Approximate values from a learned model (not calculations):

Sm2ScPd3 [Fm-3m]; ML-r²SCAN; interband ε2 (1.25 eV): 12.2